{"formula": "C₇H₁₂ClNO₃S", "sg": "P1̄", "xc": "ML-r²SCAN+rVV10", "effective hole mass [mₑ]": 11}
{"formula": "CsRbMgF₄", "sg": "C222₁", "xc": "ML-r2SCAN meta-GGA", "effective hole mass [mₑ]": 9}
{"formula": "Np₂O₂Se", "sg": "P3̄m1", "xc": "ML-r2SCAN meta-GGA", "effective hole mass [mₑ]": 5}
{"formula": "Ba₅Nb₃O₁₃", "sg": "P3̄", "xc": "ML-r2SCAN meta-GGA", "effective hole mass [mₑ]": 10}
{"formula": "Na₆AlAg₆P₅", "sg": "Pmn2₁", "xc": "ML-r2SCAN meta-GGA", "effective hole mass [mₑ]": 0.5}
{"formula": "K2AcPuO6", "sg": "P21/c", "xc": "ML-r²SCAN+U", "effective hole mass [mₑ]": 4}
{"formula": "Ba₃CuTi₂O₈", "sg": "C2/m", "xc": "ML-r2SCAN meta-GGA", "effective hole mass [mₑ]": 9}
{"formula": "Rb2HgZnCl6", "sg": "I4/m", "xc": "ML-r²SCAN+rVV10", "effective hole mass [mₑ]": 0.9}
{"formula": "PtTe₂O₆", "sg": "C2/m", "xc": "ML-r²SCAN+rVV10", "effective hole mass [mₑ]": 2.1}
{"formula": "Ba₆Si₃SnTe₁₄", "sg": "Fd3̄m", "xc": "ML-r2SCAN meta-GGA", "effective hole mass [mₑ]": 0.9}
{"formula": "CuNiZnF₆", "sg": "P3̄1c", "xc": "ML-r²SCAN+U", "effective hole mass [mₑ]": 7}
{"formula": "Ca₄AsPI₂", "sg": "R3̄m", "xc": "ML-r²SCAN+rVV10", "effective hole mass [mₑ]": 1.6}
{"formula": "Cs₃LiIn₁₂F₄₀", "sg": "Pn3̄m", "xc": "ML-r2SCAN meta-GGA", "effective hole mass [mₑ]": 11}
{"formula": "CsRu(SO₄)₂", "sg": "C2/m", "xc": "ML-r2SCAN meta-GGA", "effective hole mass [mₑ]": 9}
{"formula": "C10H10F2CuN2", "sg": "P42/nnm", "xc": "ML-r²SCAN+rVV10", "effective hole mass [mₑ]": 11}
{"formula": "Rb₂HgMgCl₆", "sg": "P1̄", "xc": "ML-r²SCAN+rVV10", "effective hole mass [mₑ]": 1.8}
{"formula": "C₁₅H₁₆N₂", "sg": "P1̄", "xc": "ML-r²SCAN+rVV10", "effective hole mass [mₑ]": 8}
{"formula": "Rb₂BaThS₄", "sg": "P2/m", "xc": "ML-r²SCAN+rVV10", "effective hole mass [mₑ]": 1.4}
{"formula": "Cs₃K(TeO₃)₂", "sg": "Pc", "xc": "ML-r²SCAN+rVV10", "effective hole mass [mₑ]": 6}
{"formula": "GaAl4N5", "sg": "Cc", "xc": "ML-r2SCAN meta-GGA", "effective hole mass [mₑ]": 1.6}
{"formula": "LiThBiS₄", "sg": "C2/m", "xc": "ML-r²SCAN+rVV10", "effective hole mass [mₑ]": 0.9}
{"formula": "Tl₂NpCl₆", "sg": "C2/c", "xc": "ML-r²SCAN+rVV10", "effective hole mass [mₑ]": 7}
{"formula": "SrBe₂O₃", "sg": "Cm", "xc": "ML-r2SCAN meta-GGA", "effective hole mass [mₑ]": 2.1}
{"formula": "LaTa₇O₁₉", "sg": "Amm2", "xc": "ML-r2SCAN meta-GGA", "effective hole mass [mₑ]": 2.9}